These calculated values have been blurred a little, so none is exact.

For Mg migration by the vacancy mechanism in Ti (P63/mmc, hcp, on Ti's site, paired with a vacancy of Ti), we find the approximate DFT-r2SCAN impurity-vacancy binding energy (positive for attraction) to be about 0.1 eV.
Approximate DFT-r2SCAN puts the impurity-vacancy binding energy (positive for attraction) for diffusion of Ag-site Au via Ag vacancies in Ag (silver) (#225, fcc) at about 0.10 eV.
For a system consisting of Pt migration by the vacancy mechanism in Al (Fm-3m, fcc, on Al's site, paired with a vacancy of Al), the approximate DFT-r2SCAN impurity-vacancy binding energy (positive for attraction) is about 0.07 eV.
Note on diffusion of Ni-site Cr via Ni vacancies in Ni (nickel) (#225, fcc): impurity-vacancy binding energy (positive for attraction) with approximate DFT-r2SCAN is 0.03 eV.
In approximate DFT-r2SCAN, the impurity-vacancy binding energy (positive for attraction) associated with diffusion of Pt-site Zr via Pt vacancies in Pt (platinum) (#225, fcc) is 0.0 eV.
The predicted impurity-vacancy binding energy (positive for attraction) for diffusion of Ni-site Co via Ni vacancies in Ni (nickel) (#225, fcc), using approximate DFT-r2SCAN, is about 0.04 eV.
The impurity-vacancy binding energy (positive for attraction) that approximate DFT-r2SCAN assigns to diffusion of Ni-site Mn via Ni vacancies in Ni (nickel) (#225, fcc) is about -0.02 eV.
The approximate DFT-r2SCAN functional places the impurity-vacancy binding energy (positive for attraction) for diffusion of Al-site Ta via Al vacancies in Al (aluminum) (#225, fcc) at 0.16 eV.
For diffusion of Nb-site Re via Nb vacancies in Nb (niobium) (#229, bcc), we find the approximate DFT-r2SCAN impurity-vacancy binding energy (positive for attraction) to be about 0.23 eV.
